# ML estimates for materials that may not exist (not first-principles results)

[ML-r2SCAN+rVV10] B₂P₂H₇F₃(001) surface (space group P1): ionization potential (IP) = 7.38 eV
[ML-r²SCAN] Rh2WO6 (space group P2/c): ion-clamped dielectric constant (r²SCAN) = 11.5
[ML-r²SCAN] Lu₂ZnS₄ (space group Fd-3m), T/K = 300: monoisotopic lattice thermal conductivity = 7.1 W/(m K)
[ML-HSE06 with spin–orbit coupling] In₀.₃₁₂₅Al₀.₆₂₅Ga₀.₀₆₂₅As/Ga₀.₃₁₂₅Al₀.₆₈₇₅Sb, (001) orientation, at the in-plane lattice constant of GaSb (remark: this method failed a lab check): VBO (In₀.₃₁₂₅Al₀.₆₂₅Ga₀.₀₆₂₅As relative to Al₀.₆₈₇₅Ga₀.₃₁₂₅Sb) = -0.42 eV
[ML-r²SCAN] Cu3Au8 (space group C2/m): unscreened plasma frequency = 7.63 eV
[ML-r2SCAN+rVV10] Ac₂Sr₄NaKS₈ (space group P2₁): m_h = 1.55 m_e
[ML-r2SCAN+rVV10] BaMgHgAs2 (space group Pnnm): m_h = 0.44 m_e
[ML-r²SCAN] AuMgSr₄(010) surface (space group P2₁/m): E_vac − E_F = 2.65 eV
[ML-r²SCAN] InTbTe₃ (space group P6₃cm): formation enthalpy = -1.05 eV per atom
[ML-r2SCAN with HSE06 band edges] YCu₂₄Sb₃W₄S₃₂ (space group P2₁), W vacancy (VW), optimal growth conditions for forming the defect (remark: further charges may be stable): defect formation energy at mid-gap = 1.79 eV
[ML-r²SCAN] a-HfO₂ covered by In₃Zr (remark: a learned potential made the glass): work of separation with slabs frozen at the interface geometry = 0.89 J/m^2
[ML-r2SCAN and r2SCAN+rVV10] InZnPS (space group R3m): clamped-ion dielectric permittivity ε(∞) = 7.33
[an ML model of the study of adsorption in HSE06 (starting from r2SCAN's structures)] Cu₂IrZr(201) surface (space group Pmmn): ΔE_H* (HSE06) = -0.82 eV
[ML-r²SCAN] AlNi₂La₆(001) surface (space group I-4m2): E_vac − E_F = 2.82 eV
[ML-r²SCAN] interface between Hf₂Pd and ZnSe(110): interfacial energy = 0.24 J/m^2
[ML-r²SCAN] Co–Ta–Hf glass (68 at.% Co, 24 at.% Ta and 8 at.% Hf) (remark: a learned potential made the glass; the modulus is about 15% above a fully relaxed glass's): Young's modulus = 159 GPa